Predictions of a model fitted to DFT for known or invented materials (not first-principles results):

[ML-r2SCAN+rVV10] V3OsTe7Se [R3m]: N(EF) with SOC = 0.210 per eV per atom
[ML-DFT (r2SCAN)] LaWB₂ [Pnma]: N(EF) with SOC = 0.386 per eV per atom
[ML-DFT (r2SCAN)] Y₁₂Sc₅Ga₈As₁₀P₁₅ [R32]: N(EF) with SOC = 0.077 per eV per atom
[ML-DFT (r2SCAN)] Li₂Zr₁₂MnN₃ [P4/mcc]: N(EF) with SOC = 0.67 per eV per atom